# Values estimated by a neural network for possibly hypothetical materials

When Sn and Si on each other's sites in Zn2SnSi in Amm2 (charge: 0) is calculated with ML-r²SCAN, the energy required to interchange two atoms on nearby lattice sites is -0.07 eV.
We ran ML-HSE06 on F substituting for O in Mg6TiO8 in Fm-3m, #225 (remark: further charges may be stable) and found that its ε(+/0) − Ev is 4.48 eV.